These calculated values have been blurred a little, so none is exact

Task: estimate the approximate hybrid DFT (HSE06) result for S on O's site next to interstitial N in monoclinic HfO2 in P21/c (remark: S_O–N_i(+6) may not be converged; S_O–N_i(+5) can rearrange into a lower defect; S_O–N_i(+5) may not be converged; S_O–N_i can rearrange into a lower defect; a level of S_O–N_i may be missing).
Answer: transition level above valence band (+6/+5) 0.63 eV